# Surrogate-model predictions for possibly hypothetical materials (not simulated directly)

Within ML-DFT-r2SCAN, La2RuIrTa2N2 (space group P-4m2) is found to have a second-order elastic constant C66 of 86 GPa.